Rough figures, taken from calculations and perturbed at random

approximate HSE06 run on HfZrO4 in Pc, F on O's site next to interstitial O, an ordered alloy (remark: the host may rearrange around F_O–O_i(-3)) finished: binding energy (positive if they attract) (F_O(-1) + O_i(-2) → F_O–O_i(-3)) = 1.04 eV
approximate HSE06 run on hexagonal GaN, substitutional Fe on the Ga site paired with Cd on the Ga sublattice at nearest-neighbour distance finished: pair binding energy (Cd_Ga(+1) + Fe_Ga(0) → Cd_Ga–Fe_Ga(+1)) = 0.65 eV
approximate HSE06 run on diamond cubic Si, Ge on Si's site next to interstitial Li finished: binding energy associated with Ge_Si(0) + Li_i(+1) → Ge_Si–Li_i(+1) = -0.26 eV
approximate HSE06 run on monoclinic HfO2 in P21/c, nearest-neighbor pair of a missing O atom and Mg substituting for Hf finished: energy gain upon Mg_Hf(-2) + v_O(+2) → Mg_Hf–v_O(0) = 1.39 eV
approximate HSE06 run on 4H-SiC in P63mc, germanium on the silicon site beside boron substituting for silicon finished: complex binding energy for total charge -1 = 0.36 eV